Machine-learning estimates, not calculations

ML-estimated HSE06 gives one Mn atom in an interstitial position paired with an interstitial C atom at nearest-neighbour distance in CaF2 (Fm-3m) (remark: shallow levels aren't counted) a +4/+3 transition level relative to the CBM (downward) of 6.69 eV. estimated HSE06 gives a missing aluminum atom beside copper at an aluminum site in theta-Al2O3 (remark: shallow levels aren't counted) a transition level below conduction band (-4/-5) of 1.84 eV. estimated HSE06 predicts that a nearest-neighbor pair of a Na atom at an interstitial site and Si replacing a Ga atom in zinc-blende GaSb (remark: shallow levels aren't counted) has a +2/0 thermodynamic level below the CBM of 0.15 eV. surrogate HSE06 gives Sb substituting for Ge paired with a C_i interstitial in rutile GeO2 (P42/mnm) (remark: shallow levels aren't counted) a transition level below conduction band (+3/+2) of 1.97 eV. ML-HSE06 predicts that a Cu atom occupying a Ge site beside As substituting for Si in zinc-blende SiGe (F-43m) (an ordered alloy) (remark: shallow levels aren't counted) has a depth of the 0/-1 level below the CBM of 0.7 eV. estimated HSE06 gives a nearest-neighbor pair of interstitial N and P on the Si site in α-quartz SiO2 (remark: shallow levels aren't counted) a transition level below conduction band (0/-2) of 0.84 eV. ML-HSE06 predicts that the nearest-neighbour pair of O at a site normally held by Zn and As on the Zn sublattice in crystalline InGaZnO4, with Ga and Zn ordered in rows (remark: shallow levels aren't counted) has a +5/+4 thermodynamic level below the CBM of 2.76 eV. estimated HSE06 gives the In_Al-Mn_Al pair in wurtzite AlN (remark: shallow levels aren't counted) a ε(+1/0) measured down from the conduction band edge of 4.28 eV.